Estimates, from a fitted model

Columns: ML-estimated lattice contribution to the thermal conductivity [W/(m K)]; ML-estimated formation energy [eV/atom]
Ca$_3$AlSb$_3$ | 1.44, -0.9
AgCu$_2$SbS$_4$ | 1.13, -0.26
Ta$_{0.81}$Co$_{0.9}$Ru$_{0.1}$Bi | 2.21, -0.08
AgLa$_{0.79}$Al$_{0.21}$Te$_2$ | 0.60, -1.0
Fe$_6$CdTe$_2$ | 2.08, -0.01
Cu$_2$HgGe$_{0.06}$Sn$_{0.94}$Te$_4$ | 1.08, -0.19
NaInAs2 | 1.07, -0.37
Nb$_{0.8}$Co$_{0.2}$Ni$_{0.8}$Sb | 3.05, -0.37
Nd0.85Fe3.6Mn0.4Sb12 | 1.17, -0.21
RhP2Dy | 7.1, -1.2
Eu$_5$Sn$_2$Sb$_6$ (Pbam) | 1.09, -0.9
Pb$_{0.99}$Nb$_{0.01}$Se | 1.73, -0.50
BaCd2P3Tb | 1.93, -0.9
Ta$_9$Co$_2$Se$_6$ | 4.91, -0.60
RuIrSb6 | 3.33, -0.33
Ga$_{1.9}$Al$_{0.1}$Se$_5$ | 2.78, -0.54